Estimates for ideal, clean interfaces

{"compound": "CdAs2O6 (10-10) [P-31m] with a Cu (100) [Fm-3m] overlayer", "method": "estimated r2SCAN+rVV10", "remark": "this method failed a lab check: work of separation", "work per unit area to separate the interface into two free surfaces [J m⁻²]": 2.06}
{"compound": "Pbca HfO2(010) on Pnma Cs2S(100)", "method": "estimated r2SCAN+rVV10", "work per unit area to separate the interface into two free surfaces [J m⁻²]": 0.58}
{"compound": "C2/c GdNbO4(110) on Fm-3m KBr(100)", "method": "estimated r2SCAN+rVV10", "work per unit area to separate the interface into two free surfaces [J m⁻²]": 0.6}
{"compound": "LaLuO3 (100) [Pnma] with a NiAl (110) [Pm-3m] overlayer", "method": "estimated r2SCAN+rVV10", "remark": "this method failed a lab check: work of separation", "work per unit area to separate the interface into two free surfaces [J m⁻²]": 1.6}
{"compound": "P42/mnm TaO2(100) on P21 HfZrO4(10-2) [ferroelectric hafnia (210)]", "method": "estimated r2SCAN+rVV10", "remark": "this method failed a lab check: work of separation", "work per unit area to separate the interface into two free surfaces [J m⁻²]": 2.13}
{"compound": "InS (100) [Pnnm] with a LiH (100) [Fm-3m] overlayer", "method": "estimated r2SCAN+rVV10", "work per unit area to separate the interface into two free surfaces [J m⁻²]": 0.4}
{"compound": "R-3m PdCoO2(01-15) on P4/mmm FeNi(101)", "method": "estimated r2SCAN+rVV10", "work per unit area to separate the interface into two free surfaces [J m⁻²]": 3.01}
{"compound": "MgO2H2 (0001) [P-3m1] with a Mg2PN3 (100) [Cmc21] overlayer", "method": "estimated r2SCAN+rVV10", "work per unit area to separate the interface into two free surfaces [J m⁻²]": 1.2}
{"compound": "Ti (10-11) [P63/mmc] with a Ni3S2 (10-11) [R32] overlayer", "method": "estimated r2SCAN+rVV10", "work per unit area to separate the interface into two free surfaces [J m⁻²]": 3.98}
{"compound": "ScAlN2 (110) [Pmc21] [wurtzite (10-10)] with a V2C (010) [Pbcn] overlayer", "method": "estimated r2SCAN+rVV10", "remark": "this method failed a lab check: work of separation", "work per unit area to separate the interface into two free surfaces [J m⁻²]": 3.63}
{"compound": "TlInSe2 (211) [I4/mcm] with a TiAlN2 (001) [P4/mmm] [rock salt (100)] overlayer", "method": "estimated r2SCAN+rVV10", "remark": "this method failed a lab check: work of separation", "work per unit area to separate the interface into two free surfaces [J m⁻²]": 1.04}
{"compound": "F-43m NiMnSb(110) on Pnma LaScO3(001)", "method": "estimated r2SCAN+rVV10", "remark": "this method failed a lab check: work of separation", "work per unit area to separate the interface into two free surfaces [J m⁻²]": 1.94}
{"compound": "CdS (110) [F-43m] with a ZrO2 (110) [Fm-3m] overlayer", "method": "estimated r2SCAN+rVV10", "work per unit area to separate the interface into two free surfaces [J m⁻²]": 0.75}
{"compound": "P63mc AlN(10-10) on P4/mbm KAlF4(001)", "method": "estimated r2SCAN+rVV10", "work per unit area to separate the interface into two free surfaces [J m⁻²]": 0.38}
{"compound": "R-3m NaRhO2(10-14) on P-1 In4Sn3O12(001)", "method": "estimated r2SCAN+rVV10", "work per unit area to separate the interface into two free surfaces [J m⁻²]": 1.73}
{"compound": "BaF2 (110) [Fm-3m] with an YPt2 (110) [Fd-3m] overlayer", "method": "estimated r2SCAN+rVV10", "remark": "this method failed a lab check: work of separation", "work per unit area to separate the interface into two free surfaces [J m⁻²]": 1.37}